Machine-learning estimates, not calculations

{"formula": "4H-SiC", "case": "Cl(Si) diffusing via V(Si) with charge -1", "xc": "ML-estimated r2SCAN", "hopping barrier for long-range diffusion [eV]": 4.71}